Machine-learning estimates for possibly hypothetical materials (not calculations).

GaAsP (P content 25%)–InGaP (In content 25%) heterointerface, coherently strained to (001)-oriented Si / ML-HSE06+SOC (remark: this method failed a lab check) / CBO (second layer − the first layer): 0.03 eV
Ru in P63/mmc, no. 194, isolated Sn solute atom / ML-r2SCAN / solution energy relative to the elemental solute: 0.83 eV
Mg3N2 in Ia-3, interstitial H, in the growth that favours it most / ML-r2SCAN with HSE06 band edges (remark: further charges may be stable) / formation energy with the Fermi level at midgap: 0.33 eV
WHfLi2C2O10 in P4122, no. 91, (210) surface / ML-r2SCAN / surface formation energy: 0.64 J/m²